Estimates, from a fitted model

Columns: ML-estimated modulus of compression [gigapascals]; ML-estimated hardness [GPa]; ML-estimated Debye temperature [K]; ML-estimated thermal conductivity κ [W m⁻¹ K⁻¹]
EuScPd3 100, 2.9, 209, 19.0
B2Ti2O7 110, 9, 636, 6.7
Li-Yb-Pb-Sn compound Li4YbPb24Sn 37, 0.64, 115, 16.2
Sb2Co4O9 [P-3c1] 170, 7.4, 463, 5.3
SrAl2ZnAsF7 69, 5.2, 377, 1.63
Zn2P3RhS7 37, 2.9, 277, 2.22
Li-Ru compound Li2Ru2 120, 2.4, 356, 46.0
CaCoPt3O8 (calcium cobalt platinum oxide) 110, 8, 328, 5.6
Tl1.86Cd0.14Mn2O7 (thallium cadmium manganese oxide) [Fd-3m] 200, 9, 383, 3.12
BiSbF8 27, 1.7, 236, 1.04
Co2.27O4Zn0.73 220, 12, 521, 8.9
Sc3Te4 (scandium telluride) [C2/m] 46, 2.7, 241, 4.39
Al67Cu3.36W29.64 160, 6.8, 450, 20.0
Cs1.95Rb1.05TlCl6 (cesium rubidium thallium chloride) 14, 0.63, 129, 0.59
Ti2GeN 190, 4.7, 525, 32.3
Ni3.8Cu0.2Si5 170, 9, 494, 39.4
CaCo3Pt3F20 28, 3.4, 271, 1.99
Sr6Nb3Fe3SnS19 54, 2.9, 282, 0.91
K3GaAsP 22, 1.7, 215, 1.26
Tb4Mn2O 71, 3.3, 217, 1.65
Al0.92Ga0.08As (aluminum gallium arsenide) 74, 5.8, 383, 24.7
Sn0.94Al0.06O2 (tin aluminum oxide) 210, 12, 551, 47.3
Tb3Al13Zn3H2O28 180, 12, 651, 3.50
Ta2InS (tantalum indium sulfide) [P6_3/mmc] 140, 3.4, 244, 14.1
Sm7FePd4O20 (samarium iron palladium oxide) 160, 9, 385, 2.40
FeBeIO2 49, 4.5, 271, 3.73
Cs0.83N0.172In1.548Sn2 29, 1.4, 141, 1.61
Na2Mn(MoO4)2 53, 3.3, 343, 1.80
BaO6 (barium oxide) 24, 1.7, 221, 1.08
NaFe3.2Ni0.8Sb12 (sodium iron nickel antimonide) 90, 4.2, 278, 1.38
V2CS 200, 7.7, 601, 20.3
C5SeClO5 [Pnma] 12, 1.9, 217, 2.31